Surrogate-model predictions

When a RhO2/H-terminated diamond(001) Schottky contact is calculated with ML-r²SCAN with HSE06 band edges (remark: this method failed a lab check), the electron injection barrier is 4.9 eV. When Cr on Ga's site in BaGa4O7 in C2/c is calculated with ML-hybrid DFT (HSE06) (remark: further charges may be stable), the acceptor ionization energy (-1/0) is 4.1 eV. We ran ML-r²SCAN with hybrid band edges on amorphous Mg0.6Hf0.4O1.4 on top of GaAs (remark: a learned potential made the glass; this method failed a lab check) and found that its electron barrier from GaAs into Mg0.6Hf0.4O1.4 is 2.0 eV. When Ba4La6Mn6S19 in P-1 is calculated with ML-DFT (r2SCAN), the average lattice thermal conductivity κ_L at 300 K without isotope scattering (Boltzmann transport equation, r2SCAN) is 1.0 W/m·K.